Surrogate-model predictions

ML-r2SCAN run on SiC (P63mc), Sn_C with a neighbouring V_C carrying total charge -2, 4H finished: migration barrier = 4.28 eV
ML-estimated HSE06 run on Si (Fd-3m), vacancy-mediated Cr diffusion, diamond-cubic, on Si's site, paired with a vacancy of Si, charge +1 finished: energy barrier for diffusion (excluding formation) = 1.57 eV
estimated HSE06 run on monoclinic ZrO2, N on interstitial sites carrying total charge +5 finished: long-range migration barrier = 1.73 eV
ML-predicted HSE06 run on Y2O3 (Ia-3), Te migration by the vacancy mechanism, bixbyite, on O's site, paired with a vacancy of O, charge +2 finished: activation energy for migration = 2.39 eV
ML-r2SCAN run on In2O3, N_int, q = -1, bixbyite finished: hopping barrier for long-range diffusion = 1.73 eV
ML-r2SCAN run on InGaAs2 (P-4m2), vacancy-assisted F on As sites (with V_As) in charge state +3, ordered zinc-blende finished: long-range migration barrier = 2.12 eV
estimated r2SCAN run on ZrSiO4 (I41/amd), Ge_i [+4], zircon-type finished: migration barrier = 1.04 eV
ML-r2SCAN run on Pt (Fm-3m), Sc migration by the vacancy mechanism, fcc, on Pt's site, paired with a vacancy of Pt finished: migration barrier = 1.56 eV